# Surrogate-model predictions for known or invented materials

At the ML-HSE level, nitrogen at the oxygen position in yttrium phosphate [#141] (remark: further charges may be stable) shows an E_CBM - E(+1/0) of 6.55 eV.

At the ML-r²SCAN level, Ba7In2Al2 [C2/m] shows a width of the photon-energy range with hyperbolic dispersion of 0.000 eV.

According to ML-r²SCAN, MoNbPdV [#44] has a longitudinal sound velocity of 5.63 km s⁻¹.

According to ML-r²SCAN, Ag3Ca3In7W3 [#25] has a real part of the relative permittivity at 633 nm of -1.0.

At the ML-r2SCAN and r2SCAN+rVV10 level, Bi3ScS6 [Cmc21] shows an electronic part of the polarisability (αel) of 45.8 Å³ per formula unit.

According to ML-r2SCAN+rVV10, hexagonal ZrB2(11-20)/tetragonal Ba3SiO5(110) has a d_min (film–substrate) of 1.64 Å.

At the ML-r²SCAN level, MnNi5Al4 [Pmmm] shows a V/N of 11.8 Å^3/atom.

According to ML-r²SCAN, Mg5Nb2O10 [#20] has an estimated smallest direct band-gap energy Eg,dir of 3.87 eV.

According to ML-LDA, GaNiSr [#62] has a V/N of 20.1 Å^3/atom.

At the ML-r²SCAN level, Ba8CuNi3P8 [Pm] shows an atomisation energy per atom of 4.06 eV per atom.

At the ML-r²SCAN level, Ag2Sr3Zn4 [#148] shows a ΔHf (incl. SOC) of -0.25 eV per atom.

At the ML-r²SCAN level, B2MgO6Pb2 [#14] shows a hole DOS mass mdh of 3.67 m_e.